{"compound": "MoNO3", "space_group": "R-3c, No. 167", "method": "ML-r²SCAN", "in-plane (ab) hole effective mass [mₑ]": 2.31}
{"compound": "Tl3TaPoTe3", "space_group": "R3m", "method": "ML-r2SCAN+rVV10", "in-plane (ab) hole effective mass [mₑ]": 0.48}
{"compound": "La3MnAlS7", "space_group": "P63, No. 173", "method": "ML-r²SCAN", "in-plane (ab) hole effective mass [mₑ]": 4.6}
{"compound": "RbTaNpO6", "space_group": "P312, No. 149", "method": "ML-r²SCAN", "in-plane (ab) hole effective mass [mₑ]": 20.4}
{"compound": "CsAgGeF6", "space_group": "P312, No. 149", "method": "ML-r²SCAN", "in-plane (ab) hole effective mass [mₑ]": 35}
{"compound": "Zn6N3ICl2", "space_group": "P-3m1", "method": "ML-r²SCAN", "in-plane (ab) hole effective mass [mₑ]": 0.75}
{"compound": "Li3In3SiSe8", "space_group": "P-4, No. 81", "method": "ML-r2SCAN+rVV10", "in-plane (ab) hole effective mass [mₑ]": 1.24}
{"compound": "W2MoTe2Se4", "space_group": "P3m1, No. 156", "method": "ML-r2SCAN+rVV10", "in-plane (ab) hole effective mass [mₑ]": 0.61}
{"compound": "CsCaYCl6", "space_group": "P-31c, No. 163", "method": "ML-r2SCAN+rVV10", "in-plane (ab) hole effective mass [mₑ]": 13.5}
{"compound": "CuMgO2", "space_group": "R3m", "method": "ML-r²SCAN", "in-plane (ab) hole effective mass [mₑ]": 2.95}
{"compound": "SrTiSn(PO4)3", "space_group": "R3c, No. 161", "method": "ML-r2SCAN+U", "in-plane (ab) hole effective mass [mₑ]": 22.6}
{"compound": "Y2HfO5", "space_group": "I41/amd, No. 141", "method": "ML-r²SCAN", "in-plane (ab) hole effective mass [mₑ]": 2.09}
{"compound": "Na3ZnCo3O8", "space_group": "R-3m", "method": "ML-r2SCAN+U", "in-plane (ab) hole effective mass [mₑ]": 3.5}
{"compound": "Gd8FeCo7O24", "space_group": "R-3c, No. 167", "method": "ML-r²SCAN", "in-plane (ab) hole effective mass [mₑ]": 3.8}
{"compound": "Sr2Fe2O2SeS", "space_group": "P4mm, No. 99", "method": "ML-r²SCAN", "in-plane (ab) hole effective mass [mₑ]": 2.77}
{"compound": "BaSiS3", "space_group": "P-31m, No. 162", "method": "ML-r2SCAN+rVV10", "in-plane (ab) hole effective mass [mₑ]": 1.03}